crystal & symmetry & theory & ε″ (interband, 1 eV) \\
\hline
Zr2OsZn & Fm-3m & ML-DFT (r2SCAN) & 41 \\
Cu2GeSb & Pmc21 & ML-DFT (r2SCAN) & 49 \\